These calculated values have been blurred a little, so none is exact

monoclinic HfO2 (P21/c), Sn_Hf-O_i complex
functional: approximate HSE06
binding energy for Sn_Hf(0) + O_i(+2) → Sn_Hf–O_i(+2): 0.29 eV

4H-SiC (P63mc), Mg occupying one Si site and O substituting for C side by side
functional: approximate HSE06
binding energy (attraction positive) for Mg_Si(-1) + O_C(+2) → Mg_Si–O_C(+1): 2.13 eV

silicon, nearest-neighbour configuration of F at an interstitial site and the Ge_Si substitutional defect
functional: approximate HSE06
binding energy (positive if they attract) (Ge_Si(0) + F_i(-1) → Ge_Si–F_i(-1)): 0.01 eV